Machine-learning estimates, not calculations

According to surrogate HSE06, Sr on Y's site next to interstitial N in cubic Y2O3 (Ia-3) (remark: shallow levels aren't counted) has a transition level above valence band (-2/-3) of 4.35 eV.
According to estimated HSE06, the Li_{i}–F_{O} complex in disilicon dinitride oxide (No. 36) (remark: shallow levels aren't counted) has a transition level above valence band (0/-2) of 6.02 eV.
According to estimated HSE06, B on N's site next to Zn on B's site in hexagonal BN (remark: shallow levels aren't counted) has a transition level above valence band (0/-1) of 3.05 eV.
At the ML-estimated HSE06 level, the O_{i}–Be_{Al} complex in α-aluminum oxide (No. 167) (remark: shallow levels aren't counted) shows a transition level above valence band (+1/0) of 1.16 eV.
According to ML-HSE06, Re on Hf's site next to Ta on Hf's site in monoclinic HfO2 (P21/c) (remark: shallow levels aren't counted) has a transition level above valence band (+4/+3) of 1.72 eV.
According to estimated HSE06, Ga on Si's site next to Mg on Si's site in diamond cubic Si (Fd-3m) (remark: shallow levels aren't counted) has a transition level above valence band (+1/0) of 0.09 eV.
At the ML-HSE06 level, the N_{O}–La_{Hf} complex in zircon-type hafnium orthosilicate (remark: shallow levels aren't counted) shows a transition level above valence band (-1/-2) of 3.36 eV.
At the surrogate HSE06 level, the O_{S}–C_{Zn} complex in zincblende zinc sulphide (remark: shallow levels aren't counted) shows a transition level above valence band (+2/0) of 1.57 eV.
At the surrogate HSE06 level, Mg on W's site next to interstitial Li in 2H-WSe2 (P63/mmc) (remark: shallow levels aren't counted) shows a transition level above valence band (0/-1) of 0.22 eV.
According to ML-HSE06, the Y_{W}–P_{W} complex in tungstenite (tungsten disulphide) (No. 194) (remark: shallow levels aren't counted) has a transition level above valence band (-1/-2) of 0.72 eV.
At the ML-predicted HSE06 level, the Zn_{Zr}–W_{Zr} complex in monoclinic zirconium dioxide (remark: shallow levels aren't counted) shows a transition level above valence band (+2/+1) of 0.79 eV.
According to ML-HSE06, the V_{Si}–Sn_{Si} complex in alpha-quartz silicon dioxide (remark: shallow levels aren't counted) has a transition level above valence band (-2/-4) of 5.72 eV.
According to ML-predicted HSE06, the O_{i}–Mn_{La} complex in hexagonal lanthana (remark: shallow levels aren't counted) has a transition level above valence band (-2/-3) of 3 eV.
According to ML-estimated HSE06, the Cu_{i}–Mg_{Ga} complex in monoclinic gallium(III) oxide (remark: shallow levels aren't counted) has a transition level above valence band (+1/0) of 2.38 eV.
According to ML-estimated HSE06, the Cu_{i}–Cu_{Sr} complex in tetragonal STO (No. 140) (remark: shallow levels aren't counted) has a transition level above valence band (+1/0) of 1.87 eV.
According to estimated HSE06, the Li_{i}–Nb_{Zn} complex in zincite (zinc(II) oxide) (remark: shallow levels aren't counted) has a transition level above valence band (+3/+2) of 1.54 eV.